Estimated by a model fitted to DFT

formula & space group & system & method & remark & result \\
\hline
HfZrO4 & Pc & complex of a single I atom replacing O and La at a site normally held by Hf at nearest-neighbour separation, an ordered alloy & ML-predicted HSE06 & shallow levels aren't counted & (+6/+4) level measured from the valence band maximum 0.48 eV \\
monoclinic HfO2 & P21/c & copper interstitial beside titanium at a hafnium site & estimated HSE06 & shallow levels aren't counted & transition level above valence band (0/-1) 4.95 eV \\
theta-Al2O3 & - & one C atom in an interstitial position immediately neighbouring Hf occupying one Al site & ML-HSE06 & shallow levels aren't counted & transition level above valence band (0/-1) 4.32 eV \\
monoclinic ZrO2 & P21/c & F on O's site next to Sb on Zr's site & ML-estimated HSE06 & shallow levels aren't counted & transition level above valence band (+2/0) 3.23 eV \\
4H-SiC & P63mc & substitutional Bi on the Si sublattice beside Au in place of one Si atom & ML-estimated HSE06 & shallow levels aren't counted & -1/-2 thermodynamic level (from VBM) 2.43 eV \\